Approximate values: calculated results with some random noise added.

For the AlxGa1−xAs (x = 0.25)/Al0.6875Ga0.3125As0.625P0.375 heterojunction, coherently strained to (001)-oriented GaAs, the approximate HSE06+SOC VBM of Al0.25Ga0.75As relative to Al0.6875Ga0.3125As0.625P0.375 is about 0.33 eV.
Approximate HSE06+SOC | the GaSb/InxAl1−xAs (x = 0.625) heterojunction, coherently strained to (110)-oriented GaSb | VBM of GaSb relative to In0.625Al0.375As | 0.62 eV
Approximate HSE06 (Ansatz, on a learned potential's structure, coarse mesh) puts the per-defect segregation energy for the Cu Σ27(115) GB with O segregated to interstitial position 1 at -0.52 eV.
The entry for the B_Ga–Ga_i pair in GaN (gallium mononitride) records the approximate r²SCAN (1+/0) CTL above the VBM as 2.6 eV.
The approximate HSE06 value of the binding energy Eb (neutral pair from neutral constituents, energy cost of separating the pair) for the Ta_Sn–V_O pair in rutile tin(IV) oxide is about -0.59 eV.
Modelling silicon-vacancy-assisted migration of silicon-site selenium in hexagonal SiC (carborundum) (P6_3mc, 4H, charge state +1, unpaired electrons: 1) with approximate r²SCAN, one finds that the highest TS energy among impurity hops is 6.1 eV.
Evaluating the CBM of Si0.75Ge0.25 relative to Si for the Si0.75Ge0.25-on-Si(001) heterojunction (remark: the alloy is an ordered stand-in) with approximate HSE06 gives about 0.0 eV.
For the CBM of BN relative to SnS2 for monolayer BN stacked on monolayer SnS2, the approximate r²SCAN+rVV10 with HSE06 band edges value is about 4.26 eV.
The approximate r²SCAN unrelaxed work of adhesion for the amorphous ZrO2/crystalline Ti3ScN4 interface, with 7 interfacial O atoms per nm² (remark: a learned potential made the glass) is about 4.83 J/m^2.
With exchange and correlation described by approximate HSE06, the highest TS energy among impurity hops for yttrium-vacancy-assisted migration of yttrium-site lanthanum in cubic Y2O3 (yttrium sesquioxide) (Ia-3, bixbyite, charge state -3) is about 2.68 eV.
Applied to the B_Ga–S_As pair in GaAs (gallium monoarsenide), approximate HSE06 gives the binding energy Eb (neutral pair from neutral constituents, energy cost of separating the pair) as about 0.15 eV.
The table lists the approximate r²SCAN partition energy in AlAs relative to GaAs for Se replacing As at the interface between AlAs and the GaAs(001) substrate (impurity sheet density 1.56×10¹⁴ cm⁻²) as about -0.34 eV.
Note on Cd in place of Al or Ga at the interface of Al0.25Ga0.75N on GaN(0001) (2.85×10¹⁴ per cm²): interfacial segregation energy relative to bulk Al0.25Ga0.75N with approximate r²SCAN is -0.07 eV.
For reference, the approximate r²SCAN interfacial segregation energy relative to bulk Si0.75Ge0.25 for substitutional Tl on Ge or Si sites at the Si0.75Ge0.25/Si(001) interface (impurity sheet density 1.69×10¹⁴ cm⁻²) (remark: the alloy is an ordered stand-in) is 0.05 eV.
At the approximate HSE06 level, the binding energy Eb (neutral pair from neutral constituents, energy cost of separating the pair) for the Al_Ti–Nb_Ti pair in rutile titanium(IV) oxide (P4_2/mnm) (remark: sensitive to the host's soft mode) is 3.02 eV.
